Estimates for ideal, clean interfaces

Compound; Method; Remark; Work of separation [J/m²]
R-3 ZnTiO3(10-14) on Pnma P2O5(100); ML-estimated r²SCAN+rVV10; -; 0.55
LuS(100) on top of YPt2(110); ML-estimated r²SCAN+rVV10; -; 2.64
Pnma TiB(210) on Pm-3m TiTc(110); ML-estimated r²SCAN+rVV10; -; 4.63
SrNbO3(010) on top of NaTmS2(10-14); ML-estimated r²SCAN+rVV10; this method failed a lab check: work of separation; 1.9
Ni3S2(10-11) on top of Sr3Ti2O7(001); ML-estimated r²SCAN+rVV10; this method failed a lab check: work of separation; 1.12
TiSi2(111) (Fddd) on top of SnO2(100); ML-estimated r²SCAN+rVV10; this method failed a lab check: work of separation; 1.96
NbB2(10-11) on top of ScPt(111); ML-estimated r²SCAN+rVV10; -; 2.88
Cmc21 WP2(021) on R-3m Bi(0001); ML-estimated r²SCAN+rVV10; -; 0.7